Surrogate-model predictions for materials that may not exist (not calculations):

crystal & symmetry & method & mh [mₑ] \\
\hline
Ag5Sc3Li2S8 & No. 10 & ML-DFT-r2SCAN & 0.73 \\
C7H13NO2S2 & P21 & ML-r2SCAN+rVV10 & 9.2 \\
Sr8Ba4Te3Se6S3 & No. 74 & ML-r2SCAN+rVV10 & 0.84 \\
CuAcTeO6 & No. 149 & ML-DFT-r2SCAN & 6.5 \\